Surrogate-model predictions

Formula  Symmetry  System  Theory  Remark  Result
quartz (SiO2)  P3221  Ca substituting for Si paired with Ga substituting for Si at nearest-neighbour distance  ML-predicted HSE06  -  binding energy (attraction positive) for Ca_Si(-1) + Ga_Si(-1) → Ca_Si–Ga_Si(-2) -0.22 eV
alpha-Al2O3  R-3c  iron atom occupying an aluminum site paired with tellurium in place of one oxygen atom  ML-predicted HSE06  -  complex binding energy for total charge +2 1.22 eV
HfO2  Pca21  N-on-O substitution paired with the Sc-on-Hf substitution at nearest-neighbour distance  ML-estimated HSE06  -  binding energy of the pair in charge state +1 0.7 eV
zinc-blende BAs  -  Cu atom at an interstitial site beside a Na_B substitution  ML-predicted HSE06  shallow levels aren't counted  ε(+1/0) measured down from the conduction band edge 1.53 eV
InGaZnO4  P2/m  one Fe atom in place of a host Zn atom in the first coordination shell of a single La atom replacing Zn, an ordered alloy  estimated HSE06  -  charge-neutral pair binding energy 0.19 eV
4H-SiC  -  Sn at a C site paired with a Mn interstitial  ML-estimated HSE06  shallow levels aren't counted  ε(+2/+1) − E_V 1.14 eV
Hf0.5Zr0.5O2 in hafnia's polar orthorhombic form, with Hf and Zr in alternate (001) planes  -  vacancy of O next to interstitial Mn  ML-HSE06  shallow levels aren't counted  E(+5/+4) − E_VBM 1.91 eV
ZrO2  -  Co_int in the +3 charge state, monoclinic  ML-predicted r2SCAN  -  rate-limiting migration barrier 3.44 eV
Ge-I  -  As_Ge-Re_Ge complex  ML-estimated HSE06  -  neutral binding energy 0.55 eV
wurtzite BeO  -  interstitial N next to interstitial Na  ML-estimated HSE06  shallow levels aren't counted  +2/+1 level relative to the VBM 1.86 eV
rock-salt MgO  -  Hf-on-Mg substitution immediately neighbouring Hf substituting for Mg  estimated HSE06  shallow levels aren't counted  +4/+3 level relative to the VBM 4.29 eV
zinc-blende ZnS  F-43m  nearest-neighbour configuration of a single N atom replacing S and a single Ag atom replacing Zn  surrogate HSE06  -  binding energy (positive if they attract) (Ag_Zn(0) + N_S(0) → Ag_Zn–N_S(0)) 0.8 eV
wurtzite ZnO  -  Ti_Zn bound to a nearest-neighbour Zn vacancy in charge state -2  estimated r2SCAN  -  migration enthalpy 1.3 eV
ZnTe  F-43m  interstitially diffusing Ru, q = +4, zinc-blende  ML-predicted r2SCAN  -  migration barrier 1.33 eV
wurtzite GaN  -  C_Ga-Ga_i complex  ML-HSE06  shallow levels aren't counted  energy of the +4/+2 transition below the conduction band bottom 2.25 eV
rutile TiO2  P42/mnm  complex of Mn in place of one Ti atom and a Se_O substitution  estimated HSE06  shallow levels aren't counted  +4/+2 ionization level above the VBM 0.8 eV
hexagonal La2O3  P-3m1  Na_La-Si_La pair  surrogate HSE06  -  fixed-charge binding energy (q = -1) 0.47 eV
argutite (GeO2)  -  complex of the P_Ge substitutional defect and the Ca_Ge substitutional defect at nearest-neighbour separation  surrogate HSE06  shallow levels aren't counted  +1/0 thermodynamic level (from VBM) 0.69 eV
silicon  -  Si_i interstitial beside C on the Si site  ML-HSE06  -  binding energy (positive if they attract) (Fermi level at mid-gap) 1.22 eV
bixbyite In2O3  -  Al_In-B_In pair  ML-HSE06  -  neutral binding energy 0.02 eV
hexagonal BN  -  Cu_B substitution paired with a Si_B substitution  ML-predicted HSE06  -  binding energy, neutral complex from neutral partners 3.41 eV
zinc blende Si0.5Ge0.5  -  complex of the vanadium interstitial and a B-on-Ge substitution, modeled as an ordered alloy  ML-predicted HSE06  -  binding energy (positive if they attract) (B_Ge(-1) + vanadium_i(+2) → B_Ge–vanadium_i(+1)) 0.82 eV
beta-Ga2O3  -  nearest-neighbour configuration of F at a site normally held by O and an interstitial Be atom  estimated HSE06  shallow levels aren't counted  transition level above valence band (+3/+1) 3.56 eV
diamond  -  nearest-neighbor pair of a Co_i interstitial and Bi on the C site  estimated HSE06  -  binding energy (positive if they attract) (Bi_C(+1) + Co_i(+1) → Bi_C–Co_i(+2)) -1.08 eV
zinc-blende GaAs  -  Ba on Ga's site next to Cd on Ga's site  estimated HSE06  shallow levels aren't counted  thermodynamic -1/-2 level above the valence band 0.67 eV
β-Si3N4  P63/m  Ga on Si's site next to Mg on Si's site  ML-estimated HSE06  shallow levels aren't counted  0/-1 level relative to the VBM 0.67 eV
zinc-blende GaSb  -  P at a site normally held by Ga as a nearest neighbour of substitutional Ba on the Ga site  estimated HSE06  -  pair binding energy at total charge -1 0.39 eV